V4TiMn in P4/mmm was studied in ML-r²SCAN, where its imaginary relative permittivity (2nk) at 633 nm equals 25.1. Within ML-r²SCAN, orthorhombic Mn$_{6}$SnGe$_{2}$O$_{15}$ in Pmm2 is found to have a largest local moment of 3.38 Bohr magnetons. Within ML-HSE, monoclinic SrAl$_{2}$Ge$_{2}$O$_{8}$ in P2$_{1}$/c is found to have a predicted minimum vertical gap between the valence and conduction bands of 5.80 eV. Within ML-r²SCAN, trigonal Ba$_{3}$NiSb$_{2}$O$_{9}$ in P-3m1 is found to have a specific heat at constant volume at 298 K of 0.357 J g⁻¹ K⁻¹.